A fitted model's guesses for real and hypothetical materials (not first-principles results):

In3As3Pt4Se2S9 in Cm
functional: ML-r²SCAN+rVV10 shifted to the HSE06 gap
589 nm birefringence: 0.34

BLiO3Ra in Cccm, absolute temperature 300 K
functional: ML-DFT-r2SCAN
CV/V: 2.17 MJ/(m³ K)

Ba2Pd4Ga3Ge in P-4m2
functional: ML-DFT-r2SCAN
ρ0λ product: 16.2 ×10⁻¹⁶ Ω m²

HfNbTa in I4mm
functional: ML-DFT-r2SCAN
remark: probably metallic, and in good metals electrons carry most of the heat
κL,min: 0.597 W m⁻¹ K⁻¹

Eu2O6ScTl in Pna2_1
functional: ML-r²SCAN+U
energy separation to the next valence band of the same spin: 0.000 eV

AuCoSn2 in P-3m1
functional: ML-DFT-r2SCAN
stiffness matrix element C44: 50.8 GPa

B4MnSm in Pbam
functional: ML-DFT-r2SCAN
lowest Drude plasma frequency: 1.68 eV

AgGeNb in P4/nmm
functional: ML-DFT-r2SCAN
electronic density of states at the Fermi level N(EF): 0.286 per eV per atom

C11H13BrO2Sb in Cc
functional: ML-r²SCAN+rVV10
E(VB) − E(VB−1): 0.002 eV

RhZn7 in Fm-3m
functional: ML-DFT-r2SCAN
absorption cross section per particle volume (C_abs/V) for a small sphere immersed in water, 400 to 700 nm: 13.2 μm²/μm³

YPd3Zn9 in C2/m
functional: ML-DFT-r2SCAN
interband part of Im ε(ω) at a photon energy of 0.75 eV: 79

Rb8NaTa3Si3Mo3 in Pmm2
functional: ML-DFT-r2SCAN
ratio of bulk to shear moduli (K/G): 2.03

O3TiV2 in P-3m1
functional: ML-DFT-r2SCAN
cohesive energy with SOC: 6.11 eV per atom

Ba16MoO48Ti12Zr3 in I4mm
functional: ML-DFT-HSE06
density ρ: 6.15 g/cm3

Fe6InMgO2 in R3m
functional: ML-r²SCAN+rVV10
magnetic moment per atom: 1.422 Bohr magnetons per atom

GaPbSb in I4mm
functional: ML-r²SCAN+rVV10
real dielectric function ε1(633 nm): -26.9

Cd2K3Na3S6Zn in I-4m2
functional: ML-r²SCAN+SOC
conduction-band spin splitting: 0.0 meV

F4O2Rb2S in C2/m
functional: ML-DFT-HSE06
estimated lowest direct energy gap with spin–orbit effects: 7.26 eV

Au2FeLa3MgZn in Cm
functional: ML-DFT-r2SCAN
interband part of Im ε(ω) at a photon energy of 0.75 eV: 56

GaP0.6875Sb0.3125/In0.125Al0.0625Ga0.8125As0.5Sb0.5 on GaAs(001)
functional: ML-HSE06+SOC
estimated band gap Eg of In0.125Al0.0625Ga0.8125As0.5Sb0.5: 0.77 eV

Br7Na in P-1
functional: ML-r²SCAN+SOC
conduction-band spin splitting: 0.0 meV

CdNa2S4Si in I-42m
functional: ML-HSE06+D3
volume: 21.1 Å3/atom

YCuSc in P-6m2
functional: ML-DFT-r2SCAN
interband part of Im ε(ω) at a photon energy of 1.25 eV: 28.2

BrCFeO2Sc2 in P6_3/m
functional: ML-r²SCAN+U and HSE06
refractive index: 2.58